Estimates for ideal, clean interfaces

{"compound": "Pbca ZnAs(001) on Fm-3m GeTe(100)", "method": "estimated r2SCAN+rVV10", "work of interfacial separation [J/m²]": 0.63}
{"compound": "FeCo (110) on top of Re (10-10)", "method": "estimated r2SCAN+rVV10", "work of interfacial separation [J/m²]": 4.72}
{"compound": "ScPd3 (110) on top of MgAg (111)", "method": "estimated r2SCAN+rVV10", "work of interfacial separation [J/m²]": 3.32}
{"compound": "MgF2 (101) on top of PrSF (001)", "method": "estimated r2SCAN+rVV10", "work of interfacial separation [J/m²]": 0.5}
{"compound": "P63/mmc Ta2GaC(0001) on I-42d ZnGeP2(101)", "method": "estimated r2SCAN+rVV10", "remark": "this method failed a lab check: work of separation", "work of interfacial separation [J/m²]": 3.2}
{"compound": "P-3m1 MgBe2N2(0001) on R-3m GaGeTe(0001)", "method": "estimated r2SCAN+rVV10", "work of interfacial separation [J/m²]": 0.28}
{"compound": "Ba3SnO (110) on top of Sb2Te3 (0001)", "method": "estimated r2SCAN+rVV10", "remark": "this method failed a lab check: work of separation", "work of interfacial separation [J/m²]": 0.82}
{"compound": "RuAl(110) on In2O3(0001) (corundum structure)", "method": "estimated r2SCAN+rVV10", "remark": "this method failed a lab check: a work of adhesion's change between two substrates", "work of separation (WoS) [J/m²]": 1.69}
{"compound": "BaNbO3 (100) on top of KZnF3 (100)", "method": "estimated r2SCAN+rVV10", "remark": "this method failed a lab check: work of separation", "work of interfacial separation [J/m²]": 2.23}
{"compound": "Fm-3m LaBi(100) on P-3m1 Pr2O2S(0001)", "method": "estimated r2SCAN+rVV10", "remark": "this method failed a lab check: work of separation", "work of interfacial separation [J/m²]": 0.76}
{"compound": "Si3Ge (112) [diamond structure (110)] on top of cubic GaN (110)", "method": "estimated r2SCAN+rVV10", "work of interfacial separation [J/m²]": 2.57}
{"compound": "Mo3Si (100) on top of cubic LaAlO3 (100)", "method": "estimated r2SCAN+rVV10", "remark": "this method failed a lab check: work of separation", "work of interfacial separation [J/m²]": 1.69}
{"compound": "ZrRh3 (110) on top of TiAl3 (112)", "method": "estimated r2SCAN+rVV10", "work of interfacial separation [J/m²]": 4.59}
{"compound": "Al (001) coating on SrF2 (111)", "method": "estimated r2SCAN+rVV10", "remark": "this method failed a lab check: a work of adhesion's change between two substrates", "work of separation (WoS) [J/m²]": 0.35}
{"compound": "SrPd2 (100) on top of ScAl3C3 (0001)", "method": "estimated r2SCAN+rVV10", "remark": "this method failed a lab check: work of separation", "work of interfacial separation [J/m²]": 2.68}
{"compound": "Sb2Te (0001) on top of Ta4AlC3 (0001)", "method": "estimated r2SCAN+rVV10", "work of interfacial separation [J/m²]": 1.83}